Estimated by a model fitted to DFT

Calculations on the C_Zn-Sr_Zn complex in wurtzite ZnO (P63mc) with ML-predicted HSE06 yield a binding energy associated with C_Zn(+2) + Sr_Zn(0) → C_Zn–Sr_Zn(+2) of 0.6 eV. Calculations on one Be atom in an interstitial position in the first coordination shell of the N-on-O substitution in A-La2O3 with ML-estimated HSE06 yield a complex binding energy, N_O(+2) + Be_i(+2) → N_O–Be_i(+4) of -0.4 eV. Calculations on the first-neighbour pair formed by substitutional P on the Ge site and Sn occupying one Si site in SiGe, ordered as zinc blende (the real alloy is random) with surrogate HSE06 yield an equilibrium binding energy at the conduction band's bottom of 0.29 eV. With estimated HSE06, we obtain for the Ag_Ga-Ca_Ga pair in wurtzite GaN a fixed-charge binding energy for Ag_Ga(-1) + Ca_Ga(-1) → Ag_Ga–Ca_Ga(-2) of -0.18 eV. Calculations on a Si vacancy paired with interstitial Co in diamond cubic Si (Fd-3m) with ML-HSE06 yield an equilibrium binding energy at mid-gap of 1.59 eV. Calculations on the nearest-neighbour pair of F substituting for O and the Si-on-Hf substitution in HfZrO4 (Pc) (an ordered alloy) with surrogate HSE06 yield a binding energy (positive if they attract) (F_O(+1) + Si_Hf(0) → F_O–Si_Hf(+1)) of 0.54 eV. Calculations on the Mn interstitial adjacent to one Ga atom in place of a host P atom in ZB InP with estimated HSE06 yield an equilibrium binding energy at the conduction band's bottom of 0.83 eV. With ML-predicted HSE06, we obtain for the Fe interstitial as a nearest neighbour of Be occupying one Ce site in fluorite CeO2 a complex binding energy for total charge +2 of 2.46 eV.